Y3Si6N11 (space group P-421m, No. 113) by ML-DFT (r2SCAN) => average volume per atom 11.7 A^3/atom
Ba2CaB6O12 (space group R-3, No. 148) by ML-r²SCAN+rVV10 => average volume per atom 12.3 A^3/atom